Machine-learning estimates, not calculations

Within ML-predicted HSE06, the nearest-neighbour pair of Te on the Si sublattice and Li at an interstitial site in diamond cubic Si (Fd-3m) is found to have a complex binding energy, Te_Si(+1) + Li_i(+1) → Te_Si–Li_i(+2) of -0.24 eV.
A complex of silver in place of one hafnium atom and an iron atom at an interstitial site in monoclinic HfO2 was studied in ML-estimated HSE06, where its pair binding energy at total charge +1 equals 2.8 eV.
A single Cr interstitial and Ga substituting for Al side by side in theta-Al2O3 (C2/m) was studied in ML-estimated HSE06, where its binding energy associated with Ga_Al(0) + Cr_i(+1) → Ga_Al–Cr_i(+1) equals 0.03 eV.